A fitted model's guesses for known or invented materials:

Calculations on the lanthanum platinum indium antimonide La₂Pt₄InSb₃ (#115) with ML-HSE06 yield a predicted band gap with spin-orbit coupling of 0.00 eV.